Surrogate-model predictions for known or invented materials:

ML-r²SCAN+rVV10 run on triclinic C7H10BrNO4S (space group P-1, no. 2) finished: ΔH_f = -0.37 eV per atom
ML-HSE06 with spin-orbit coupling where it matters, averaged at 300 K, over all directions run on rhombohedral AlGeSe (space group R-3m, no. 166), carriers: both finished: average hole effective mass (HSE06) = 0.33 m0